Output of a DFT surrogate for real and hypothetical materials (not calculations)

an ML model of a dielectric-dependent hybrid with spin–orbit coupling predicts that the LaAl<sub>x</sub>Ga<sub>1−x</sub>O<sub>3</sub> (x = 0.75)/KTaO<sub>3</sub> heterojunction grown on BaSn<sub>0.5</sub>Ti<sub>0.5</sub>O<sub>3</sub>(001) (remark: this method failed a lab check) has an electron barrier from the first layer into the second of -1.9 eV.

an ML model of a dielectric-dependent hybrid with spin–orbit coupling predicts that the β-(Al<sub>x</sub>Ga<sub>1−x</sub>)<sub>2</sub>O<sub>3</sub> (x = 0.375)/β-Al<sub>0.25</sub>In<sub>0.25</sub>Ga<sub>1.5</sub>O<sub>3</sub> heterojunction grown on β-Al<sub>1.25</sub>Ga<sub>0.75</sub>O<sub>3</sub>(001) (remark: this method failed a lab check) has an electron barrier from the first layer into the second of -0.8 eV.